Estimated by a model fitted to DFT

ML-predicted HSE06 predicts that the oxygen–phosphorus complex (O_i–P_Al) in alpha-Al2O3 in No. 167 (remark: shallow levels aren't counted) has an ε(3+/2+) − E_v of 0.37 eV.
ML-predicted HSE06 gives In on Hf's site next to Sn on Hf's site in HfO2 in Pca21 an E_b (In_Hf^1+ + Sn_Hf^0 -> (In_Hf-Sn_Hf)^1+, energy cost of separating the pair) of 0.14 eV.
ML-HSE06 predicts that the phosphorus–chlorine complex (PSi–ClSi) in 4H-SiC has an E_b (Cl_Si^1- + P_Si^1+ -> (Cl_Si-P_Si)^0, energy cost of separating the pair) of 0.94 eV.